- Bi2ClNi3Pt8Te6 (C2/c, no. 15): ML-DFT-r2SCAN vibrational free energy at 200 K -11 meV/atom
- AgCl6KTh (P-31c, no. 163): ML-r²SCAN+rVV10 energy of the next conduction band above the lowest one 0.0 eV
- Fm-3m Mg2Sn(110) on top of P6_3/mmc WSe2(0001): ML-r²SCAN+rVV10 shortest nearest-neighbor distance across the interface 3.1 Å
- Hf2GaIn9 (P4/mmm): ML-DFT-r2SCAN formation energy with SOC -0.1 eV atom⁻¹
- Ag2AuSr (Cmcm, no. 63): ML-DFT-r2SCAN bandgap calculated with spin–orbit coupling (SOC) 0.0 eV
- Au3GeHoNb3Rh (P-62m, no. 189): ML-DFT-r2SCAN (remark: probably metallic, and in good metals electrons carry most of the heat) amorphous limit of the lattice thermal conductivity 0.70 W/mK
- amorphous Ge73Te27 oxide: ML-r²SCAN+rVV10 (remark: a learned potential made the glass) average cation coordination number 4.1
- GaPdYb (Pnma, no. 62): ML-DFT-r2SCAN imaginary part of the interband dielectric function at 2 eV 14